Machine-learning estimates, not calculations

compound; functional; remark; W_sep [J/m2]
Pb(001) on WB(110) (α-MoB structure); ML-r2SCAN+rVV10; this method has passed no lab check, and failed one on pairs that react; 1.5
P21/m MoTe2(001) on C2 Ni5Ge3(100); ML-r2SCAN+rVV10; -; 1.2
hexagonal Y₅Si₃(0001)/cubic Na₂Te(111) stack; ML-r2SCAN+rVV10; this method failed a lab check: work of separation; 0.9
orthorhombic NdRhO₃(100)/cubic GaP(110) stack; ML-r2SCAN+rVV10; -; 1.9
cubic Ca(111)/orthorhombic GdAlO₃(110) stack; ML-r2SCAN+rVV10; this method failed a lab check: work of separation; 1.4
cubic PrCd(110)/tetragonal Hf₂Ge(112) stack; ML-r2SCAN+rVV10; -; 2.5
orthorhombic ZrSi(001)/tetragonal Sr₄P₂O(101) stack; ML-r2SCAN+rVV10; this method failed a lab check: work of separation; 1.2
P63mc PbI2(0001) [4H polytype] on R-3 MgTiO3(0001); ML-r2SCAN+rVV10; -; 0.3
Y(0001) on MoO2(010) (tugarinovite structure); ML-r2SCAN+rVV10; this method has passed no lab check, and failed one on pairs that react; 3.7
P63mc MoN(10-10) on Pbam PbZrO3(001); ML-r2SCAN+rVV10; this method failed a lab check: work of separation; 2
P-3m1 Ni2In3(0001) on Fm-3m Ca(110); ML-r2SCAN+rVV10; -; 2
cubic ThRh₃(110)/cubic PtSn₂(110) stack; ML-r2SCAN+rVV10; -; 3.4
orthorhombic PdGe(111)/orthorhombic TaB(111) stack; ML-r2SCAN+rVV10; -; 3.1
cubic Ti₃InN(100)/TaN(11-20) [P-62m] stack; ML-r2SCAN+rVV10; -; 4.7
trigonal SiTe₂(01-11)/trigonal HfS₂(0001) stack; ML-r2SCAN+rVV10; this method failed a lab check: work of separation; 0.2
orthorhombic V₃B₄(001)/cubic Pd₃Sn(111) stack; ML-r2SCAN+rVV10; -; 3.9
orthorhombic Pd₇Se₄(010)/cubic PbF₂(110) stack; ML-r2SCAN+rVV10; this method failed a lab check: work of separation; 0.6
cubic LaSn₃(111)/trigonal Co₂AlSi₂(0001) stack; ML-r2SCAN+rVV10; -; 1.9
cubic BAs(111)A/hexagonal InGaO₃(0001) stack; ML-r2SCAN+rVV10; -; 2.3
hexagonal YSi₂(11-20)/rhombohedral PtTe(0001) stack; ML-r2SCAN+rVV10; -; 0.9
tetragonal Sm₂O₂Te(102)/rhombohedral BiI₃(01-12) stack; ML-r2SCAN+rVV10; -; 0.5
cubic K₂O(111)/orthorhombic Sb₂Se₃(100) stack; ML-r2SCAN+rVV10; -; 0.3
cubic Cu(111)/cubic K₂PtCl₆(110) stack; ML-r2SCAN+rVV10; this method failed a lab check: work of separation; 0.6
hexagonal ZrB₂(0001)/tetragonal Sr₂TiO₄(001) stack; ML-r2SCAN+rVV10; this method failed a lab check: work of separation; 1.1
hexagonal Nb₃S₄(10-10)/tetragonal V₃B₂(110) stack; ML-r2SCAN+rVV10; -; 3.2
Pm-3m LaAlO3(110) on Pnma GdGaO3(100); ML-r2SCAN+rVV10; -; 3.4
tetragonal Zr₅Te₄(100)/cubic Co₂MnGe(111) stack; ML-r2SCAN+rVV10; -; 2.3
F-43m LiAlGe(110) on Fm-3m Cs2ZrCl6(110); ML-r2SCAN+rVV10; -; 0.3
Pa-3 PdAs2(111) on Pnma Co2Si(101); ML-r2SCAN+rVV10; -; 3.1
cubic HfC(100)/hexagonal Sc₅Si₃(0001) stack; ML-r2SCAN+rVV10; -; 1.9
orthorhombic FeSi₂(010)/orthorhombic NdBO₃(101) stack; ML-r2SCAN+rVV10; -; 0.9
cubic LaRu₂(110)/hexagonal Hf₅Si₃(10-10) stack; ML-r2SCAN+rVV10; -; 5.1